{"compound": "CuCa2Si", "space_group": "#11", "method": "ML-r2SCAN", "root-mean-square Fermi velocity [×10⁵ m/s]": 3.55}